W10S19 (Pmc21) by ML-r²SCAN+rVV10 => m_e* 1.0 m0
Al2O3/largely disordered Pb3Pt interface, with 7 interfacial O atoms per nm² by ML-r2SCAN (remark: a learned potential made the glass; this method failed a lab check) => metal gate effective work function 5.0 eV